Surrogate-model predictions

Ce(111)/PtSi(210) interface
functional: ML-r2SCAN+rVV10
remark: this method has passed no lab check, and failed one on pairs that react
work of separation: 3.11 J/m²